## triclinic AgNiF<sub>6</sub> [P-1, no. 2]
ML-hybrid DFT (HSE06) results
high-frequency dielectric constant: 4.0